This document contains no calculations or measurements, only machine-learned estimates of what each named method would give. Some random noise has been added.

For a system consisting of 1L-MoSe$_2$ containing tellurium at a site normally held by Se and an added nickel atom on top of the layer as nearest neighbours (remark: all defects neutral), the ML-DFT-HSE06 defect-defect binding energy is 0.38 eV.
ML-DFT-HSE06 puts the complex binding energy (> 0 is attractive) for neutral defects for a defect pair of In substituting for Ga and Co substituting for Ga in wurtzite GaN at about 0.6 eV.
The value we adopt for the ML-DFT-HSE06 binding energy (positive if they attract) (between neutral defects) of Li on Si's site next to interstitial Hf in zinc-blende SiGe (F-43m, an ordered alloy) is 2.7 eV.
For a system consisting of the Pt (001)/SiO$_2$ (101) (α-cristobalite type) junction incorporating nitrogen at 12.2 atoms per nm² (remark: this method failed a lab check: a work of adhesion's change between two substrates), the ML-r2SCAN+rVV10 interfacial work of separation is 0.6 J/m².
Here the binding energy for neutral defects (> 0 is attractive) for a Pd–Ru defect pair (Pd_Ge–Ru_Ge) in diamond-cubic germanium is given by ML-DFT-HSE06 as 0.36 eV.
With exchange and correlation described by ML-DFT-r2SCAN, the bulk-to-interface segregation energy for the Sn_Si substitutional defect sitting between the TiAl film and the Si (100) surface (remark: an idealized interface) is -0.7 eV.
